Values estimated by a neural network for real and hypothetical materials.

ML-HSE06 on a learned potential's paths run on SrCuGe4O10 (space group Cc), Sr migration by the vacancy mechanism, charge: 2, path: the easiest finished: activation energy for migration = 2.45 eV
ML-HSE06 on a learned potential's paths run on monoclinic Sr2InRh3O8 (space group Pm, No. 6), migration of the In vacancy, ion charge: 2, path: the easiest finished: activation energy for migration = 1.37 eV
ML-HSE06 on a learned potential's paths run on trigonal K2Sr7Te8 (space group P-3m1, No. 164), diffusion of interstitial Te, path: the easiest finished: activation energy for migration = 0.38 eV
ML-HSE06 on a learned potential's paths run on cubic CsBaRhH6 (space group F-43m, No. 216), diffusion of interstitial Cs, path: the easiest finished: activation energy for migration = 0.54 eV
ML-r2SCAN+U on a learned potential's paths run on monoclinic TmMoO4 (space group C2/c, No. 15), migration of the Tm vacancy, ion charge: 3, path: the easiest finished: activation energy for migration = 3.28 eV
ML-HSE06 on a learned potential's paths run on Tl4TiSnO6 (space group Pmn21), Sn migration by the vacancy mechanism, charge: 3, path: the easiest finished: activation energy for migration = 1.57 eV
ML-r2SCAN on a learned potential's paths run on rhombohedral SrMn4S8 (space group R-3m, No. 166), migration of the S vacancy, path: the easiest finished: activation energy for migration = 0.96 eV
ML-r2SCAN+rVV10 on a learned potential's paths run on trigonal Mg2TiTe2As3Ir (space group P-3m1, No. 164), migration of the Mg vacancy, path: the easiest finished: activation energy for migration = 1.28 eV